Estimates, from a fitted model

Each compound, then its ML-estimated linear coefficient of thermal expansion [10⁻⁶ K⁻¹]
Ca2Cu3Br2S4, 17.8
Sr3Lu6Se2O16, 12.4
ClF5, 44.0
Co0.77Zn0.23O, 12.4
RbCoO2, 17.3
KYO2, 13.6
SrTl2GeTe4, 18.8
RbCrBrO3, 33.1
Cd2SbO4F, 10.7
FePbO3, 9.7
HgBr0.05Cl0.95, 62.1
ZrZnF6, 21.5
PtP4, 6.3
LiNdSi2O6, 10.0
LiTa2AlCo2F18, 14.9
NaY2F9, 18.2